Within ML-r²SCAN, Mn3Ga2Zn3 (#71) is found to have a reflectance (dip in reflectance) of 54.3 %.
Within ML-r2SCAN shifted to the HSE06 gap, Cs5AsO5 (#5) is found to have a predicted onset above band gap of 0.578 eV.